# Estimates from a network trained on simulations for materials that may not exist (not first-principles results)

* Sr₂Pt₅Ge₃ (space group #72): ML-r²SCAN bare plasma frequency ωpl 2.96 eV
* Ca₂Sn(100)/ZnTe(110): ML-r²SCAN+rVV10 (remark: this method failed a lab check) work of interfacial separation 1.05 J/m²
* Sc2Ir3 (space group Cmce): ML-r²SCAN G-modulus 73 GPa
* 1L-α-In₂Se₃ (octahedral In down) in contact with NiAl(110): ML-r²SCAN+rVV10 unrelaxed work of separation W_sep 2.31 J/m²
* AgCd₂GaSe₄ (space group #131): ML-r²SCAN+rVV10 isotope-pure κph at T = 300 K, averaged over directions (BTE, r2SCAN) 0.97 W/(m·K)
* Al₂In₂Bi₃SbPd (space group #215): ML-r²SCAN formation enthalpy -0.09 eV/atom
* (111) ordered CsIn₀.₅Al₀.₅F₃ surface (space group #225): ML-r²SCAN ionisation energy 5.04 eV
* La2GaAl (space group Amm2): ML-r²SCAN predicted electronic band gap 0.00 eV
* monolayer h-BN on Nb2CS2: ML-r²SCAN+rVV10 unrelaxed work of separation W_sep 0.30 J/m²
* CaCuAs (space group P63/mmc), (10-12) surface, from the bulk band edges: ML-r²SCAN ionisation energy 3.09 eV
* Cs2Sr2(CS3)3 (space group I4/mmm): ML-r²SCAN mh 2.19 m0
* (110) Ga₃Zn surface (space group #223): ML-r²SCAN electron work function 4.23 eV